a-ZrO₂ with a largely disordered CuNi overlayer was studied in ML-r²SCAN (remark: a learned potential made the glass), where its work of separation with slabs frozen at the interface geometry equals 1.49 J m⁻². Rb2ScBiTe4 in P2/m was studied in ML-r²SCAN+rVV10, where its hole effective mass equals 0.68 m_0. triclinic C₁₅H₁₅O₂RuSe in P1̄, #2 was studied in ML-r²SCAN+rVV10, where its E_f equals -0.10 eV atom⁻¹. monoclinic Mg-Ni-In compound Mg₄NiIn in C2/c, #15 was studied in ML-r²SCAN, where its modulus of rigidity (G) equals 18.8 GPa. Within ML-r²SCAN, tetragonal ScRh₂Sb₂ (scandium rhodium antimonide) in I4/mmm, #139 is found to have an E_f of -0.55 eV atom⁻¹. Within ML-r²SCAN, the (101̄) triclinic LiHgAl₃Si₃O₁₂ surface in P1̄, #2 is found to have an Ead of Cl using r²SCAN of 0.21 eV. The (100) surface of MnNi2Cd in P2/m was studied in ML-RPBE, where its Ead of H using RPBE equals -0.31 eV. Zr6Ta2Ir5Ag3Pt6Ge2 in I-43m was studied in ML-HSEsol, where its E_f equals -0.82 eV atom⁻¹. Within ML-r²SCAN+rVV10, triclinic NbCoTe₄S in P1̄, #2 (remark: without LO-TO splitting) is found to have an ω_max(Γ) of 371 cm⁻¹. Within ML-DD-RSH-CAM, a substitutional N impurity at the S site in hexagonal Tb₃CuSnS₇ (terbium copper tin sulfide) in P6₃, #173 (remark: further charges may be stable; 4f levels left out) is found to have an E(−1/0) - E_VBM of 1.41 eV. hexagonal Zr-Mo-Pt compound Zr₉Mo₄Pt in P6₃/mmc, #194 was studied in ML-r²SCAN, where its modulus of rigidity (G) equals 41.9 GPa. Zr in dilute solid solution in hexagonal Al (aluminum) in P6₃/mmc, #194 was studied in ML-r²SCAN, where its solution energy relative to the elemental solute equals -1.31 eV.